crystal, functional, result
Zn0.1875Mg0.8125S0.5625Se0.4375/Hg0.25Zn0.4375Cd0.3125S interface (substrate: GaAs(001)), ML-HSE06 + spin-orbit coupling, estimated band gap of Hg0.25Zn0.4375Cd0.3125S 1.98 eV
AlGaAs (81.25% Al)/Ge interface (substrate: GaAs(001)), ML-HSE06 + spin-orbit coupling, estimated band gap of Ge 0.72 eV
In0.1875Al0.25Ga0.5625As/InAlP (75% In) interface (substrate: Al0.875Ga0.125As(001)), ML-HSE06 + spin-orbit coupling, estimated band gap of In0.75Al0.25P 2.01 eV
Al0.0625Ga0.9375As0.4375Sb0.5625/Al0.625Ga0.375As0.625Sb0.375 interface (substrate: InP0.5Sb0.5(110)), ML-HSE06 + spin-orbit coupling, estimated band gap of Al0.625Ga0.375As0.625Sb0.375 0.619 eV
InAlAs (75% In)/InGaAs (50% In) interface (substrate: AlP0.5Sb0.5(001)), ML-HSE06 + spin-orbit coupling, estimated band gap of In0.5Ga0.5As 0.70 eV
Al0.9375Ga0.0625As0.8125P0.1875/ZnCdSe (50% Zn) interface (substrate: GaAs(001)), ML-HSE06 + spin-orbit coupling, estimated band gap of Zn0.5Cd0.5Se 1.71 eV
ZnCdTe (31.25% Zn)/Hg0.375Cd0.3125Mg0.3125Te interface (substrate: Zn0.375Cd0.625Te(001)), ML-HSE06 + spin-orbit coupling, estimated band gap of Hg0.375Cd0.3125Mg0.3125Te 1.03 eV
In0.625Ga0.375As/In0.6875Al0.3125As0.25P0.75 on InP(001), ML-HSE06 + spin-orbit coupling, estimated band gap of In0.6875Al0.3125As0.25P0.75 1.65 eV